Estimates, from a fitted model

Columns: ML-estimated nanoindentation hardness [GPa]; ML-estimated thermal conductivity [W/(cm K)]
CaGa6 3.6, 0.206
Ir4Mn2.15B2Rh 6.5, 0.108
In0.96Ga0.04 0.40, 0.54
Hf3B4 23, 0.51
WLa2 1.9, 0.0415
Mg2.99Y0.01Sb1.4Bi0.6 0.61, 0.0124
FeCoPdPt 2.2, 0.65
Zr0.27Nb0.73C 24, 0.375
NiMoC2 15, 0.268
Rb4SeBr2 (space group I4/mmm, No. 139) 0.38, 0.0091
CoPdF6 4.0, 0.0298
Er3Si2 5.7, 0.0391
Zr4N3 12, 0.203
Sc2Ir2Pd4P 6.2, 0.106
Zr4.3Ru0.7Ge3 9, 0.079
LaZr2S (space group P6_3/mmc, No. 194) 3.8, 0.121
HoC3Au3 (space group P6_3/mmc, No. 194) 3.8, 0.113
Ti2Al0.92Sn0.08Si 7.3, 0.218
MgNbY2Pb2 (space group R3m, No. 160) 2.7, 0.060
Mg2.95Mn0.05Sb0.29Bi1.7Te0.01 0.66, 0.0116
Zr1.01Ti0.99O4 9, 0.0372
TbCoB4 (space group Pbam, No. 55) 20, 0.216
GaBW 13, 0.252
F2C 1.2, 0.0353
RbAsS2 0.53, 0.0119
YVW4 9, 0.243
Tl9CeS6 0.71, 0.0051
Cd2Si 3.1, 0.074
TeCl2 (tellurium dichloride) 0.9, 0.0122
Ce0.3La0.7B6 27, 0.58
TaZn2 7.1, 0.207
MoC (molybdenum monocarbide) 23, 1.30